Estimates, from a fitted model

Columns: ML-estimated linear thermal expansion coefficient [10⁻⁶/K]; ML-estimated highest optical mode frequency [cm⁻¹]; ML-estimated formation enthalpy [eV/atom]
Zn0.96Co0.04Al2O4 7.0 770 -3.05